crystal	space group	system	functional	remark	(-/0) CTL above the VBM [eV]
zinc selenide	P6_3mc	Co_Zn defect	ML-DFT-HSE06	further charges may be stable	2.32